VPt3 on CdSe(10-10) by ML-r²SCAN with HSE06 band edges (remark: this method failed a lab check) → electron barrier 0.0 eV
Si(100)/AuCu interface by ML-r²SCAN with HSE06 band edges (remark: this method failed a lab check) → electron barrier 0.6 eV
ZnO(10-10)/MgAu interface by ML-r²SCAN with HSE06 band edges (remark: this method failed a lab check) → electron barrier -0.1 eV
6H-SiC(0001)/CuAl interface by ML-r²SCAN with HSE06 band edges (remark: this method failed a lab check) → electron barrier 1.2 eV
CdSe(000-1)/LaNi3 interface by ML-r²SCAN with HSE06 band edges (remark: this method failed a lab check) → electron barrier -0.4 eV
FePt3 on ZnO(10-10) by ML-r²SCAN with HSE06 band edges (remark: this method failed a lab check) → electron barrier 0.4 eV
β-Ga2O3(100)/WB2 interface by ML-r²SCAN with HSE06 band edges (remark: this method failed a lab check) → electron barrier 0.3 eV
InGaAs2(001)/MgIr2 interface by ML-r²SCAN with HSE06 band edges (remark: this method failed a lab check) → electron barrier -0.1 eV
ZnTe(001)/CoAs interface by ML-r²SCAN with HSE06 band edges (remark: this method failed a lab check) → electron barrier 1.4 eV
AlGaN2(0001)/YRh5 interface by ML-r²SCAN with HSE06 band edges (remark: this method failed a lab check) → electron barrier 2.0 eV
AlAs(001)/ScCo interface by ML-r²SCAN with HSE06 band edges (remark: this method failed a lab check) → electron barrier 0.6 eV
Ag3Sb on AlGaN2(000-1) by ML-r²SCAN with HSE06 band edges (remark: this method failed a lab check) → electron barrier 3.1 eV
4H-SiC(0001)/Mg3La interface by ML-r²SCAN with HSE06 band edges (remark: this method failed a lab check) → electron barrier 1.1 eV
AlGaN2(0001)/Yb3Ge5 interface by ML-r²SCAN with HSE06 band edges (remark: this method failed a lab check) → electron barrier 1.6 eV
Si(100)/Ti3Ga interface, with interfacial Al by ML-r²SCAN with HSE06 band edges (remark: this method failed a lab check) → electron barrier 0.3 eV
Sc5Pb3 on ZnTe(110) by ML-r²SCAN with HSE06 band edges (remark: this method failed a lab check) → electron barrier 0.7 eV